Estimated by a model fitted to DFT

{"compound": "diamond cubic Si", "space_group": "Fd-3m", "system": "one Ga atom in place of a host Si atom paired with P at a site normally held by Si at nearest-neighbour distance", "method": "ML-estimated HSE06", "binding energy (positive if they attract) (Ga_Si(-1) + P_Si(+1) → Ga_Si–P_Si(0)) [eV]": 0.78}